Output of a DFT surrogate for real and hypothetical materials.

non-crystalline 78.3BaO-8.7Al2O3-13TiO2 (mol%); ML-r2SCAN (remark: a learned potential made the glass); static dielectric constant: 16
BaB4 in No. 139; ML-r2SCAN (remark: without LO-TO splitting); top optical phonon: 1019 cm⁻¹
Cr2Cd2O5 in No. 62; ML-r2SCAN; static permittivity: 15
ScZr5Ga3 in No. 193, (10-12) face; ML-r2SCAN; surface energy: 1.7 J/m²
CaLa2Zr3Po3H14 in No. 160, temperature: 300; ML-r2SCAN; mean lattice thermal conductivity with one isotope of each element at 300 K by the Boltzmann equation in r2SCAN: 4 W/(m K)
R-3m PtCoO2(0001) on Pm-3m Ca3PN(110); ML-r²SCAN+rVV10 with HSE06 band edges (remark: this method failed a lab check); electron barrier: 1.4 eV
Cu2GaAlS4 in No. 82, at T = 300 K; ML-r2SCAN; isotopically pure lattice thermal conductivity: 8 W/(m K)
a-Si0.8B0.2O1.38N0.35 deposited on ML MoS2; ML-r²SCAN with hybrid band edges (remark: a learned potential made the glass; this method failed a lab check); electron barrier: 3.0 eV
Sc6PdSe2 in No. 62; ML-r2SCAN; shear modulus: 41 GPa
Rb2P2Se7 in No. 15; ML-r2SCAN; shear modulus: 6 GPa
MgPd2PtO6 in No. 65; ML-r2SCAN; predicted band gap: 0.0 eV
Co15Ni2Pd in No. 162; ML-r2SCAN; plasma frequency: 6.2 eV
ZrGe on O-terminated diamond(110); ML-r²SCAN with HSE06 band edges (remark: this method failed a lab check); electron barrier: 3.4 eV
Ti5Ga3N in No. 193; ML-r2SCAN (remark: without LO-TO splitting); top optical phonon: 590 cm⁻¹
Ti2Zr3Ge4 in Pnma, (101) surface; ML-r²SCAN+rVV10; work function: 4.0 eV
Ti3V2Ir3 in No. 36, (111) face; an ML model of the study of adsorption in HSE06+D4 (starting from r²SCAN's structures); adsorption energy of H by HSE06+D4: -1.2 eV